These calculated values have been blurred a little, so none is exact.

What does approximate PBE0 give for the (-/3-) transition level above the valence band of the Si–O complex (Si_Y–Oᵢ) in bixbyite yttrium oxide? 5.66 eV.
In approximate DFT-HSE06, the complex binding energy (neutral pair from neutral constituents, positive if bound) associated with the Mg–Zn complex (MgAl–ZnAl) in wurtzite aluminum nitride (P6₃mc, No. 186) is about 0.30 eV.
Using approximate DFT-HSE06, we find that the energy barrier for three-dimensional migration for Ga migration by the interstitial mechanism in Y2O3 (Ia-3, bixbyite, charge +1) is about 0.18 eV.
[approximate DFT-r2SCAN] The diffusion activation energy Q for the Cu–vacancy pair moving on the Pt sublattice in fcc platinum (Fm-3m, No. 225) is about 1.56 eV.
The entry for a film of cubic MgPd(110) on monoclinic BaBiO₃(111) (remark: this method failed a lab check: a barrier's change between two metals on one substrate) records the approximate r²SCAN+rVV10 with HSE06 band edges n-type SBH as about -0.28 eV.
The approximate HSE06 with spin–orbit coupling data give the valence band offset E_v(In₀.₇₅Ga₀.₂₅P) − E_v(GaAs₀.₄₃₇₅P₀.₅₆₂₅) for the InₓGa₁₋ₓP (x = 0.75)/GaAs₁₋ₓPₓ (x = 0.5625) interface on GaAs(001) as 0.00 eV.
The table lists the approximate DFT-r2SCAN segregation energy from bulk Ge for Na as an interstitial at the interface of Ge on Si0.25Ge0.75(001) (0.79×10¹⁴ per cm²) (remark: the alloy is an ordered stand-in) as 0.0 eV.
